Approximate values from a learned model for real and hypothetical materials

Q: What does ML-HSE06 on a learned potential's paths give for migration of the Cu vacancy in Cu2SiS3 [#36] (ion charge: 1, path: the easiest)?
A: The diffusion barrier is 0.65 eV.

Q: What does ML-r²SCAN with HSE06 band edges give for BeTe(001) with a HfGe overlayer (remark: this method failed a lab check)?
A: The electron barrier height is 1.60 eV.

Q: What does ML-r²SCAN+rVV10 with HSE06 band edges give for the Fm-3m CaO(100)/Fddd Ag2SeO4(011) interface?
A: The valence-band offset (CaO minus Ag2SeO4) is 0.44 eV.

Q: What does ML-r²SCAN+U give for the Ni(AlF4)F (110) surface [#15] (from the bulk band edges)?
A: The ionization potential (IP) is 9.52 eV.

Q: What does ML-r²SCAN+U give for BaLa2MnO5 [#43]?
A: The predicted E_gap is 2.51 eV.

Task: estimate the ML-r²SCAN+rVV10 result for amorphous Si29.3B7.3O50.7N12.7 (remark: a learned potential made the glass).
Answer: mass density ρm 2.28 g/cc

Task: estimate the ML-r²SCAN+rVV10 result for amorphous Ti57Al43 oxynitride with 50% N (remark: a learned potential made the glass).
Answer: ΔEf -2.33 eV/atom

Q: What does ML-r²SCAN with HSE06 band edges give for Cd2SeTe(001) with a Pd5In3 overlayer (remark: this method failed a lab check)?
A: The electron barrier height is 0.05 eV.